Machine-learning estimates, not calculations

Task: estimate the ML-estimated r2SCAN+rVV10 result for F-43m HfPdSn(110) on Pnma Sb2S3(100).
Answer: interface separation energy 1.72 J/m²

Q: What does ML-estimated r2SCAN+rVV10 give for orthorhombic ScGe(010) deposited on cubic Au(110)?
A: The interface separation energy is 2.78 J/m².

Task: estimate the ML-estimated r2SCAN+rVV10 result for cubic Cu(100) deposited on orthorhombic Ag₂BaSnS₄(001) (remark: this method failed a lab check: work of separation).
Answer: interface separation energy 1.43 J/m²

Task: estimate the ML-estimated r2SCAN+rVV10 result for orthorhombic SnS(100) deposited on hexagonal CaIn₂P₂(101̄0).
Answer: interface separation energy 0.46 J/m²

Task: estimate the ML-estimated r2SCAN+rVV10 result for F-43m GaAs(100) on P-3m1 Pr2O2Se(01-11).
Answer: interface separation energy 0.74 J/m²

Task: estimate the ML-estimated r2SCAN+rVV10 result for Fm-3m AcH2(111) on Imm2 Cu2SnTe3(010).
Answer: interface separation energy 1.34 J/m²

Task: estimate the ML-estimated r2SCAN+rVV10 result for Al(001) on top of TaN(110) (rock salt structure) (remark: this method has passed no lab check, and failed one on pairs that react).
Answer: work of interfacial separation per unit area 3.18 J/m²

Task: estimate the ML-estimated r2SCAN+rVV10 result for tetragonal YPO₄(100) deposited on cubic Li₂Te(111).
Answer: interface separation energy 0.55 J/m²

Task: estimate the ML-estimated r2SCAN+rVV10 result for Fd-3m NdPt2(110) on Pnma NdRhO3(100) (remark: this method failed a lab check: work of separation).
Answer: interface separation energy 3.45 J/m²

Task: estimate the ML-estimated r2SCAN+rVV10 result for trigonal Ag₂F(101̄0) deposited on monoclinic BiSe₂(100) (remark: this method failed a lab check: work of separation).
Answer: interface separation energy 0.98 J/m²

Q: What does ML-estimated r2SCAN+rVV10 give for hexagonal WN(0001) deposited on hexagonal YSi₂(101̄1)?
A: The interface separation energy is 4.04 J/m².

Task: estimate the ML-estimated r2SCAN+rVV10 result for Pt3Sn(111) on CaMoO4(001) (scheelite structure) (remark: this method failed a lab check: a work of adhesion's change between two substrates).
Answer: work of interfacial separation per unit area 0.56 J/m²